Estimates from a network trained on simulations for known or invented materials:

formula; functional; remark; result
amorphous Dy0.6Y0.4O1.5 on 4H-SiC; ML-r²SCAN with hybrid band edges; "a learned potential made the glass; this method failed a lab check; 4f levels left out"; conduction band discontinuity (Dy0.6Y0.4O1.5 relative to 4H-SiC) -0.20 eV
amorphous La0.6Sc0.4O1.5 on GaN; ML-r²SCAN with hybrid band edges; "a learned potential made the glass; this method failed a lab check"; conduction band discontinuity (La0.6Sc0.4O1.5 relative to GaN) 1.73 eV